| Formula | Symmetry | System | Functional | Remark | Result |
|---|---|---|---|---|---|
| MgCd3S4 | P-43m | Cr on Mg's site, in the growth that favours it most | ML-r2SCAN+rVV10 with HSE06 band edges | further charges may be stable | ΔH_f (E_F = E_VBM + E_g/2) 0.86 eV |
| cubic BN(110) on Ag2MoO4(111) | - | - | ML-r2SCAN+rVV10 | this method failed a lab check | W_sep 1.14 J m-2 |